A fitted model's guesses for known or invented materials (not simulated directly)

Q: What does ML-r2SCAN+rVV10 with HSE06 band edges give for Ir(100) on an AlInAs2(112) [zincblende (110)] substrate, fit 3 (remark: this method failed a lab check)?
A: The n-type Schottky barrier height is 0.47 eV.

Q: What does ML-r2SCAN with hybrid band edges give for GaN with an amorphous Zr0.7Ba0.3O1.24N0.31 overlayer (remark: a learned potential made the glass; this method failed a lab check)?
A: The CBO (insulator relative to the semiconductor) is 1.40 eV.

Q: What does ML-r2SCAN with HSE06 band edges give for interstitial Al in AgAlTeS (Cc) (in the growth that favours it most) (remark: further charges may be stable)?
A: The formation energy for EF in the middle of the band gap is 3.53 eV.

Task: estimate the ML-r2SCAN+rVV10 result for amorphous As31Al17S52 (remark: a learned potential made the glass).
Answer: mass density (ρ) 3.09 g/cm3

Q: What does ML-r2SCAN give for Pd11Pr6Ca12Ba4 (R3m, no. 160)?
A: The E_f is -0.50 eV atom⁻¹.

Task: estimate the ML-HSE06 with spin–orbit coupling result for the Ge/Hg0.4375Zn0.5625S heterojunction, pseudomorphic on Ge(110) (remark: this method failed a lab check).
Answer: CBO (second layer relative to the first layer) -0.57 eV

Q: What does ML-r2SCAN give for Pd4Bi4ScZr2Ca (Pmm2, no. 25) (remark: without LO-TO splitting)?
A: The highest optical phonon frequency at Γ is 209 cm^-1.

Q: What does ML-r2SCAN give for the (Ni_Ti + Ti_Ni) defect complex in Ti3Ni2O8 (C2/m, no. 12) (charge: 0)?
A: The energy required to interchange two atoms on nearby lattice sites is 0.46 eV.

Task: estimate the ML-r2SCAN result for MnY2Ge2 (C2/m, no. 12).
Answer: room-temperature resistivity 122 micro-ohm cm

Task: estimate the ML-r2SCAN+rVV10 with HSE06 band edges result for NbAs(101) on a cubic La2O3(110) substrate (remark: this method failed a lab check).
Answer: n-type Schottky barrier height 1.52 eV

Task: estimate the ML-r2SCAN+rVV10 result for the ZrSi2(010)/Zn2V2S7(101) [P-1] interface (remark: this method failed a lab check).
Answer: work of separation per unit area 2.18 J/m²

Task: estimate the ML-r2SCAN result for SrK3Si8 (P6/mmm, no. 191).
Answer: G 24.9 GPa

Q: What does ML-r2SCAN give for the (111) surface of Sc2TaC2Br (P4/nmm)?
A: The γ_surf is 0.92 J/m².

Q: What does ML-r2SCAN with HSE06's shift give for a-B0.48Hf0.36Si0.16Ox (remark: a learned potential made the glass; this method failed a lab check)?
A: The predicted Tauc gap is 6.16 eV.

Task: estimate the ML-r2SCAN+rVV10 result for the (111) surface of Rh4Al2SnGe (P4/mmm).
Answer: γ_surf 1.55 J/m²

Task: estimate the ML-r2SCAN result for Pd2BaS4 (P2_1/m, no. 11) (absolute temperature 300 K).
Answer: phonon thermal conductivity of the isotopically pure crystal 3.00 W/(m·K)

Q: What does ML-r2SCAN+rVV10 give for single-layer WSe2 supported on Y(0001)?
A: The Wad (unrelaxed) is 1.82 J/m².

Q: What does ML-r2SCAN+rVV10 with HSE06 band edges give for monolayer BiOCl on Ti3C2Cl2 (remark: this method failed a lab check)?
A: The n-type Schottky barrier height is -0.02 eV.

Q: What does ML-r2SCAN+rVV10 with HSE06 band edges give for the Ca2GeO4(101)/SrTe(100) interface?
A: The VBO (film relative to the substrate) is -2.92 eV.

Task: estimate the ML-r2SCAN+rVV10 result for AlScBaSe4 (P2_1/m, no. 11).
Answer: electron effective mass 0.94 m_e

Q: What does ML-r2SCAN+rVV10 with HSE06 band edges give for Al(100) on a Ca2PI(10-14) substrate (remark: this method failed a lab check)?
A: The n-type Schottky barrier height is 0.93 eV.

Q: What does ML-r2SCAN+rVV10 with HSE06 band edges give for the NaLuS2(10-14)/cubic GeTe(111) interface?
A: The VBO (film relative to the substrate) is -2.12 eV.

Q: What does ML-r2SCAN+rVV10 with HSE06 band edges give for lanthanum incorporated on the barium sublattice in HgBaTe2 (Pmn2_1, no. 31) (in the growth limit that most favours this defect) (remark: further charges may be stable)?
A: The formation energy for EF in the middle of the band gap is -0.04 eV.

Q: What does ML-r2SCAN+rVV10 give for AlBi3Te6 (R3m, no. 160)?
A: The isotropic average of the lattice thermal conductivity tensor at 300 K without isotopic disorder (phonon Boltzmann equation, r2SCAN meta-GGA) is 0.97 W/(m·K).